Approximate values from a learned model for known or invented materials (not simulated directly):

[ML-r2SCAN+rVV10] Ta2Pt3Se4S4 [Pbam, orthorhombic]: K0 = 41.2 GPa
[ML-r2SCAN+rVV10] K2TmP2S7 [C2, monoclinic], at 300 K: κL (isotopically pure) = 0.55 W m⁻¹ K⁻¹